According to ML-r²SCAN+rVV10, the (100) face of In4CdAs4S (space group I-4, tetragonal) has a surface energy σ of 0.7 J/m².
At the ML-r2SCAN level, the (112) face of SnTiMn2Ca4O11 (space group P42/mmc, tetragonal) shows a surface energy σ of 1.2 J/m².